{"compound": "K7Pd6S12Au", "space_group": "P21", "method": "ML-r2SCAN", "predicted minimum direct band gap [eV]": 1.3}
{"compound": "Mg2CoF6", "space_group": "P42/mnm", "method": "ML-HSE06", "predicted minimum direct band gap [eV]": 5.4}
{"compound": "Cd2ZnO3", "space_group": "C2/m", "method": "ML-HSE06", "predicted minimum direct band gap [eV]": 1.5}
{"compound": "BaNa7Tm2Mg7Cu7Se18", "space_group": "P2/c", "method": "ML-HSE06", "remark": "4f levels left out", "predicted minimum direct band gap [eV]": 2.3}
{"compound": "ScGaF6", "space_group": "R-3", "method": "ML-r2SCAN", "predicted minimum direct band gap [eV]": 7.5}
{"compound": "Ag2GaBO4", "space_group": "P21", "method": "ML-r2SCAN", "predicted minimum direct band gap [eV]": 1.1}
{"compound": "ordered ScNb0.5Ta0.5Ir2Sb2", "space_group": "I-4", "method": "ML-r2SCAN", "predicted minimum direct band gap [eV]": 1.3}
{"compound": "CaMo2O2(PO4)2", "space_group": "C2/c", "method": "ML-HSE06", "predicted minimum direct band gap [eV]": 1.3}
{"compound": "(NH4)2CrCl5·H2O", "space_group": "Pnma", "method": "ML-r2SCAN+U+rVV10", "predicted minimum direct band gap [eV]": 3.2}
{"compound": "K2FRuCl6", "space_group": "C2/m", "method": "ML-HSE06", "predicted minimum direct band gap [eV]": 1.9}
{"compound": "Zn3SiP2Br4", "space_group": "P-4m2", "method": "ML-r2SCAN+rVV10", "predicted minimum direct band gap [eV]": 2.2}
{"compound": "BeCaN2", "space_group": "I-42d", "method": "ML-HSE06", "predicted minimum direct band gap [eV]": 2.6}